At the ML-r²SCAN+rVV10 level, the neutral V_Sb defect in tetragonal lanthanum lithium antimonide (LaLiSb2) (#129) (Sb-rich regime) shows a formation energy E_f of 1.45 eV. At the ML-r²SCAN level, a neutral Au vacancy in Ba2AuGa3Al4 (P-4m2) (Au-rich) shows a formation energy E_f of 1.56 eV. At the ML-r²SCAN level, a neutral O vacancy in In3FeO6 (Pa-3) (O-rich) shows a formation energy E_f of 4.05 eV. At the ML-r²SCAN+U level, a neutral Ge vacancy in Mn2GeO4 (C2/m) (Ge-rich) shows a formation energy E_f of 4.73 eV. At the ML-r²SCAN level, the neutral V_Zr defect in orthorhombic Zr-Mo-Co compound Zr6MoCo5 (#65) (Zr-rich regime) shows a formation energy E_f of 3.07 eV. At the ML-r²SCAN level, the neutral V_N defect in orthorhombic scandium copper nitride (Sc3CuN) (#74) (N-rich regime) shows a formation energy E_f of 4.62 eV. At the ML-r²SCAN level, the neutral V_Cu defect in tetragonal Y-Sc-Cu compound YSc4Cu5 (#123) (Cu-rich regime) shows a formation energy E_f of 1.00 eV. At the ML-r²SCAN+rVV10 level, the neutral V_S defect in orthorhombic ordered CdSe0.25S0.75 (#31) (S-rich regime) shows a formation energy E_f of 3.00 eV.